1. YMn2Si (R3m): ML-PBEsol K0 122 GPa